Note: every value here is a machine-learned estimate of the named method's result; none was calculated or measured. Some random noise has been added.

Within the ML-predicted HSE06 approximation, the pair binding strength (energy by which the neutral pair lies below its separate neutral constituents) for monolayer WSe2 in which a vacancy left by a missing W atom has captured an extra Co atom on the monolayer takes the value 4.2 eV.
For the pairwise binding energy for a single Fe interstitial and an interstitial Fe atom on neighbouring sites in silicon (remark: all defects neutral), the ML-predicted HSE06 value is 1.4 eV.
Estimated work of separation after relaxation for the interface between Cu(001) and Mo2N(001) (anti-anatase structure) containing Cl at an areal density of 12.2 nm^-2 (remark: not checked against measurements) (ML-predicted r2SCAN): 1.8 J/m².
For Cd occupying one Ca site immediately neighbouring an interstitial Cu atom in fluorite CaF2, ML-predicted HSE06 gives the pairing energy (isolated neutral defects minus neutral pair, positive if bound) as about 1.33 eV.
Modelling Os(0001) bonded to ZnO(10-10) (wurtzite structure) with 3.0 atoms of C per square nanometre in between (remark: this method failed a lab check: a work of adhesion's change between two substrates) with ML-predicted r2SCAN+rVV10, one finds that the relaxed adhesion energy (work per area to split the interface, minimized over which surface keeps the impurity) is 1.52 J/m².
The ML-predicted HSE06 value of the neutral-pair binding energy (positive when the pair is more stable than its separate neutral parts) for Re substituting for Zr as a nearest neighbour of Pd at an interstitial site in monoclinic ZrO2 is 3.4 eV.
Going by ML-predicted r2SCAN, the dopant segregation energy (best interface site relative to the semiconductor interior, negative if the interface is preferred) for an extra Cl atom between lattice sites sitting between the TiAl3 film and the Ge(111) surface (remark: an idealized interface) should be about -2.1 eV.
For the interfacial work of separation (both surfaces relaxed, impurity retained by the one that binds it more strongly) for Pd(111) on WC-ended W2C(110) (ζ-Fe2N structure) with 12.5 atoms/nm² of Zr trapped beneath the film (remark: not checked against measurements), the ML-predicted r2SCAN value is 4.6 J/m2.
The relaxed film-substrate work of separation for La(111) on Hf-ended HfB2(0001) (aluminium diboride structure) with 11.8 atoms/nm² of C trapped beneath the film (remark: this method has passed no lab check, and failed one on pairs that react), according to ML-predicted r2SCAN+rVV10, is about 3.9 J/m².
The ML-predicted HSE06 pair binding energy (energy of the isolated neutral defects minus that of the neutral pair) for a pair of adjacent defects in tetragonal SrTiO3 comprising P occupying one O site and Ni at a site normally held by Sr is 3.74 eV.
Turning to B occupying one Si site at the NbIr/Si(110) interface (remark: an idealized interface), the ML-predicted r2SCAN segregation energy amounts to about -0.5 eV.
